Surrogate-model predictions

Calculations on a pair made of C incorporated on the Cu sublattice and Si incorporated on the Cu sublattice (CCu–SiCu) in Cu2O (Pn-3m, #224) with ML-hybrid DFT (HSE06) yield a pair binding energy ((C_Cu-Si_Cu)⁺² formed from C_Cu⁺¹ + Si_Cu⁺¹, > 0 is attractive) of -0.01 eV.